a-SnSeS (atomic ratio Sn:Se:S = 4:68:28)
functional: ML-DFT (r2SCAN)
remark: a learned potential made the glass
zero-frequency dielectric constant: 7.18

orthorhombic Ag2GeS3 (100) with a tetragonal NbAs (001) overlayer
functional: ML-r2SCAN+rVV10 with HSE06 band edges
remark: this method failed a lab check
electron injection barrier: 0.60 eV

CaYAgS3 (C2221)
functional: ML-hybrid DFT (HSE06)
predicted E_gap: 2.21 eV

NiGeSe4 (C2/m)
functional: ML-r2SCAN+rVV10
predicted E_gap: 0.00 eV

Ba2CaAl2P4 (C2/m), Mg replacing Al
functional: ML-hybrid DFT (HSE06)
remark: further charges may be stable
acceptor level (0/−) above E_v: 0.06 eV

CuNi2O4 (I41/amd), (116) surface
functional: ML-DFT (r2SCAN)
work function: 5.60 eV

CaIrF6 (C2/m)
functional: ML-r2SCAN and r2SCAN+rVV10
ε_s: 5.19

crystalline RuWC2 in contact with a-ZrO2, with 7 O/nm² at the interface
functional: ML-DFT (r2SCAN)
remark: a learned potential made the glass; this method failed a lab check
effective metal work function: 4.47 eV

Ag2AuIn3O6 (C2/m)
functional: ML-r2SCAN+rVV10
formation energy from the elements: -1.23 eV per atom

HfMn5Mo6 (Immm), (101)-oriented surface
functional: ML-r2SCAN+rVV10
surface energy σ: 2.77 J m-2

InGaP2 (P-4m2), Sn replacing In
functional: ML-hybrid DFT (HSE06)
remark: further charges may be stable
donor level (+/0) above E_v: 1.76 eV

Rb2CuAuH6 (I4/mmm), Cu vacancy hopping, ion charge: -2, path: the easiest
functional: ML-r2SCAN+rVV10 on a learned potential's paths
migration energy barrier: 1.17 eV

YTe/N-terminated diamond (111) interface
functional: ML-DFT (r2SCAN)
specific interface energy γ_i: 3.49 J m-2

Al4Zn3Bi2P14 (C2/c)
functional: ML-hybrid DFT (HSE06)
predicted E_gap: 1.31 eV

crystalline Y in contact with a-ZrO2
functional: ML-DFT (r2SCAN)
remark: a learned potential made the glass; this method failed a lab check
effective metal work function: 3.51 eV

PtSn (P21/m), (110)-oriented surface
functional: ML-DFT (r2SCAN)
work function: 4.58 eV

YAuAl4Si2 (R-3m), (0001)-oriented surface
functional: ML-DFT (r2SCAN)
surface energy σ: 1.17 J m-2

CsYMnBr6 (C2/m)
functional: ML-r2SCAN+U
m_h: 7.3 mₑ

LiRhS2 (P21/m)
functional: ML-evGW0
predicted E_gap: 1.87 eV

K3CoCl7 (R3m)
functional: ML-DFT (r2SCAN)
m_h: 3.19 mₑ

Li2MnGe3O8 (R-3m)
functional: ML-r2SCAN+U
shear modulus μ: 75 GPa

K3Lu2FeSb9S22 (Imm2)
functional: ML-hybrid DFT (HSE06)
predicted E_gap: 1.80 eV

YLuO3–Ba0.5Sr0.5Hf0.25Ti0.75O3 heterointerface (substrate: Ba0.5Pb0.5Sn0.5Ti0.5O3(001))
functional: an ML model of a dielectric-dependent hybrid with spin–orbit coupling
remark: this method failed a lab check
E_v(YLuO3) - E_v(Ba0.5Sr0.5Hf0.25Ti0.75O3): 0.26 eV

Ba2RhPdGe (P4/nmm)
functional: ML-DFT (r2SCAN)
formation energy from the elements: -0.65 eV per atom